Neither calculated nor measured, every value below is a machine-learned model's estimate of what the named method would find. Some random noise has been added.

The short answer is that the ML-estimated HSE06 binding energy (positive if they attract) (between neutral defects) for a pair made of a niobium interstitial and a vanadium substitutional on aluminum in aluminum arsenide is 1.9 eV.
Checked the ML-estimated HSE06 binding energy (positive if they attract) (between neutral defects) for interstitial Cr next to interstitial Ta in 2H-WSe2 (P63/mmc) and got 1.5 eV.
Here the relaxed adhesion energy (work per area to split the interface, minimized over which surface keeps the impurity) for an overlayer of Na(110) on Sc2O3(110) with H at a dose of 1.2e15 cm^-2 at the buried interface (remark: this method failed a lab check: a work of adhesion's change between two substrates) is given by ML-estimated r²SCAN+rVV10 as 0.9 J/m^2.
Using ML-estimated r²SCAN+rVV10, we find that the relaxed film-substrate work of separation for Ru(0001) on Ta2O5(100) with F at a dose of 8.7e14 cm^-2 between them (remark: this method failed a lab check: a work of adhesion's change between two substrates) is about 1.0 J/m^2.
We consider a film of Mo(110) on TiN(110) with a sheet density of 7.3e14 B atoms per cm² at the interface (remark: not checked against measurements), for which the ML-estimated r2SCAN work of separation (relaxed separated slabs minus the joined interface, per unit area, with the impurity on its preferred side) is 3.6 J/m^2.
If ML-estimated HSE06 is used for the Na interstitial complexed with an O atom occupying a Se lattice site in 2H-Se2W, the resulting association energy (neutral pair from neutral constituents, positive = bound) is 1.0 eV.
The binding energy for neutral pair from neutral constituents (positive if bound) that ML-estimated HSE06 assigns to the complex formed by nickel at a substitutional site and beryllium at a substitutional site (Ni(Ge)–Be(Ge)) in Ge (germanium) is 0.1 eV.
Q: What is the ML-estimated r2SCAN minimum segregation energy (interface minus semiconductor interior, at the most favourable site) for the Os/Si(110) heterointerface hosting an interstitial Cr atom (remark: an idealized interface)? A: -1.53 eV.
Within the ML-estimated HSE06 approximation, the association energy (neutral defects, energy released on pairing) for Zn on C's site next to interstitial W in C (Fd-3m) takes the value about 5.99 eV.
Note that the ML-estimated HSE06 binding energy (positive if they attract) (between neutral defects) for the Mo–Mn complex (Mo_i–Mn_Al) in wurtzite AlN (P6_3mc) is 2.2 eV.
Applied to In(101) in contact with Mo2C(111) across an interface containing 4.1 atoms of N per square nanometre (remark: not checked against measurements), ML-estimated r2SCAN gives the relaxed work of separation (impurity left on the energetically preferred surface) as 1.3 J/m^2.
The predicted sequential binding energy (energy with which the preformed neutral cluster holds one further neutral interstitial) for a monovacancy with one C substituted in its first shell in silicon (Si) after capturing Pd at an interstitial site, using ML-estimated HSE06, is 4.75 eV.
Within the ML-estimated r2SCAN approximation, the segregation energy (best interface site versus semiconductor bulk, negative values favour pile-up) for a single Cu interstitial located at the Si(110)/ScCo (relaxed from COD 1523971) boundary (remark: an idealized interface) takes the value about -2.0 eV.
The ML-estimated r²SCAN+rVV10 relaxed separation energy per unit area for HfGeO4(001) coated with Ag(001), with 1.4e15 atoms/cm² of C at the boundary (remark: this method failed a lab check: a work of adhesion's change between two substrates) is 0.29 J/m^2.
